Estimated by a model fitted to DFT

Crystal & Method & Remark & Work of separation [J/m²] \\
\hline
germanium telluride (110) (Fm-3m)/strontium chloride (111) (Fm-3m) interface & surrogate r2SCAN+rVV10 & - & 0.27 \\
MgAs4(100) (P41212)/K2HgO2(001) (I4/mmm) interface & surrogate r2SCAN+rVV10 & - & 0.49 \\
Ga2AsP(112) (P-4m2) [zincblende (110)]/silver iodide (110) (F-43m) interface & surrogate r2SCAN+rVV10 & - & 0.55 \\
praseodymium nitride (100) (Fm-3m)/copper niobium sulfide (110) (P-43m) interface & surrogate r2SCAN+rVV10 & - & 0.98 \\
P21/m TiS3(10-1) on I4/mcm Ba3SiO5(001) & surrogate r2SCAN+rVV10 & - & 0.75 \\
P63/mmc Er(0001) on Cmcm Fe3Al2Si4(001) & surrogate r2SCAN+rVV10 & - & 3.88 \\
SrMg(110) (Pm-3m)/copper zinc silicon sulfide (010) (Pmn21) interface & surrogate r2SCAN+rVV10 & this method failed a lab check: work of separation & 0.96 \\
palladium(100) (Fm-3m)/terbium phosphate (110) (I41/amd) interface & surrogate r2SCAN+rVV10 & this method failed a lab check: work of separation & 0.94 \\
SrGa4(101) (I4/mmm)/tin(101) (I41/amd) interface & surrogate r2SCAN+rVV10 & - & 1.19 \\
BaAg2(112) (Imma)/terbium monotelluride (100) (Fm-3m) interface & surrogate r2SCAN+rVV10 & - & 0.97 \\
Ir3Si4(100) (Pnma)/copper scandium oxide (11-20) (P63/mmc) interface & surrogate r2SCAN+rVV10 & this method failed a lab check: work of separation & 2.08 \\
RbLuSe2(0001) (R-3m)/Cs2Se3(110) (Cmc21) interface & surrogate r2SCAN+rVV10 & - & 0.42 \\
titanium ditelluride (0001) (P-3m1)/molybdenum phosphide (10-10) (P-6m2) interface & surrogate r2SCAN+rVV10 & - & 0.57 \\
chrome carbide (100) (Pnma)/dinickel germanide (101) (Pnma) interface & surrogate r2SCAN+rVV10 & - & 4.07 \\
Fm-3m Rh(100) on P-1 HfZrO4(110) [baddeleyite (110)] & surrogate r2SCAN+rVV10 & this method failed a lab check: work of separation & 1.81 \\
Pm-3m Cu3Au(111) on Fm-3m Cu(100) & surrogate r2SCAN+rVV10 & - & 3.12 \\
copper zinc germanium sulfide (001) (I-42m)/MgMoN2(10-12) (P63/mmc) interface & surrogate r2SCAN+rVV10 & - & 0.73 \\
nickel(II) sulfide (02-21) (R3m)/CuAu(101) (P4/mmm) interface & surrogate r2SCAN+rVV10 & - & 1.59 \\
lead(100) (Fm-3m)/barium peroxide (001) (I4/mmm) interface & surrogate r2SCAN+rVV10 & this method failed a lab check: work of separation & 0.47 \\
P63/mmc Ti2AlN(0001) on I4/mmm NbPd3(001) & surrogate r2SCAN+rVV10 & - & 5.12 \\
P-1 Ca2V2O7(101) on R-3c Al2O3(01-12) & surrogate r2SCAN+rVV10 & - & 1.3 \\
niobium gallium carbide (10-10) (P63/mmc)/scandium vanadate (100) (I41/amd) interface & surrogate r2SCAN+rVV10 & this method failed a lab check: work of separation & 0.8 \\
PrPt2(110) (Fd-3m)/Sc3InN(110) (Pm-3m) interface & surrogate r2SCAN+rVV10 & - & 3.03 \\
cadmium silicon arsenide (110) (I-42d)/magnesium molybdate (110) (C2/m) interface & surrogate r2SCAN+rVV10 & - & 0.38 \\